Estimates for ideal, clean interfaces

Task: estimate the surrogate r2SCAN+rVV10 result for trigonal IrGe4(10-11) with an AuCu3-type TmIn3(110) overlayer.
Answer: work of separation 1.88 J m-2

Task: estimate the surrogate r2SCAN+rVV10 result for Re(0001) on V-ended V2AlC(0001) (211 MAX structure) (remark: this method has passed no lab check, and failed one on pairs that react).
Answer: work of separation 5.76 J m-2

Q: What does surrogate r2SCAN+rVV10 give for hexagonal PtSb(10-10) with a fcc rhodium(100) overlayer?
A: The work of separation is 2.98 J m-2.

Task: estimate the surrogate r2SCAN+rVV10 result for orthorhombic YCuS2(100) with a fcc gold(100) overlayer (remark: this method failed a lab check: work of separation).
Answer: work of separation 1.03 J m-2

Q: What does surrogate r2SCAN+rVV10 give for cubic rubidium telluride (110) with a cubic indium phosphide (100) overlayer?
A: The work of separation is 0.74 J m-2.

Q: What does surrogate r2SCAN+rVV10 give for a chromium(110)/Sr-terminated orthorhombic perovskite-type strontium zirconate (010) stack (remark: this method failed a lab check: a work of adhesion's change between two substrates)?
A: The work of separation is 1.3 J m-2.

Q: What does surrogate r2SCAN+rVV10 give for monoclinic arsenic telluride (001) with a cubic ruthenium aluminide (100) overlayer (remark: this method failed a lab check: work of separation)?
A: The work of separation is 3.98 J m-2.

Q: What does surrogate r2SCAN+rVV10 give for a CuZn(110)/Hf-terminated orthorhombic perovskite-type strontium hafnate (101) stack (remark: this method failed a lab check: a work of adhesion's change between two substrates)?
A: The work of separation is 1.12 J m-2.

Task: estimate the surrogate r2SCAN+rVV10 result for tetragonal CuBSe2(101) with a hexagonal LiPd(10-10) overlayer (remark: this method failed a lab check: work of separation).
Answer: work of separation 1.82 J m-2

Q: What does surrogate r2SCAN+rVV10 give for tetragonal titanium diantimonide (101) with a tetragonal tungsten monoboride (001) overlayer?
A: The work of separation is 2.45 J m-2.

Task: estimate the surrogate r2SCAN+rVV10 result for orthorhombic nickel monosilicide (001) with an α-V2C(010) overlayer.
Answer: work of separation 4.34 J m-2

Task: estimate the surrogate r2SCAN+rVV10 result for Pnnm CrB4(001) on I4/mmm Li2CN2(101) (remark: this method failed a lab check: work of separation).
Answer: work of separation 0.91 J m-2

Task: estimate the surrogate r2SCAN+rVV10 result for monoclinic titanium monoxide (001) with a tetragonal PdHg(110) overlayer.
Answer: work of separation 1.93 J m-2

Q: What does surrogate r2SCAN+rVV10 give for rhombohedral alumina(0001) with a tetragonal titanium aluminide (101) overlayer (remark: this method failed a lab check: work of separation)?
A: The work of separation is 1.54 J m-2.

Q: What does surrogate r2SCAN+rVV10 give for cubic PdCu3(100) with a tetragonal titanium trialuminide (101) overlayer?
A: The work of separation is 3.65 J m-2.

Task: estimate the surrogate r2SCAN+rVV10 result for orthorhombic niobium monoboride (010) with a hexagonal Ti2AlC(0001) overlayer.
Answer: work of separation 4.1 J m-2